crystal & space group & case & functional & remark & result \\
\hline
icosahedral boron arsenide (B$_6$As) & - & - & ML-r2SCAN & - & mean electron effective mass 0.4 m_e \\
Fr$_6$LuScF$_{12}$ & Fm$\bar{3}$m, #225 & point defect Va$_{\mathrm{F}}^{×}$, F-rich & ML-r2SCAN & - & formation energy 6.3 eV \\
(100) kesterite-type Li$_2$CuPS$_4$ surface & - & - & ML-r2SCAN & - & surface energy 0.5 J/m2 \\
MgAlGeF & Pca2$_1$, #29 & point defect Va$_{\mathrm{Mg}}^{×}$, Mg-rich & ML-r2SCAN & - & formation energy 1.8 eV \\
Ti$_3$AlIn$_2$Ni$_{18}$ & P$\bar{4}$2m, #111 & - & ML-r2SCAN & - & mean linear thermal expansion at 300 K 11 ppm/K \\
ordered Cs$_{0.5}$K$_{0.5}$PaTl$_2$S$_4$ & I$\bar{4}$3d, #220 & point defect Va$_{\mathrm{Pa}}$ & ML-HSE06 & further charges may be stable & transition level above valence band (0/-1) 0.7 eV \\
NaCr$_2$O$_6$ & P$\bar{1}$, #2 & - & ML-HSE06 & - & predicted band gap 2.4 eV \\
a-In$_{0.41}$Sn$_{0.4}$Ga$_{0.1}$Zn$_{0.09}$O$_{1.655}$ & - & - & ML-r2SCAN & a learned potential made the glass & static dielectric constant 15 \\
Sc5GeAl4 & P4/mmm & - & ML-r2SCAN & - & plasma frequency 3.3 eV \\
Cu$_2$Hg$_2$O$_5$ & Cmce, #64 & - & ML-r2SCAN & - & mean linear thermal expansion at 300 K 10 ppm/K \\
InTaSi$_2$O$_8$ & I$\bar{4}$m2, #119 & - & ML-r2SCAN & - & electronic permittivity 3.9 \\
Pd$_2$Sc$_2$Se$_3$ & R$\bar{3}$m, #166 & - & ML-HSE06 & - & predicted band gap 0.1 eV \\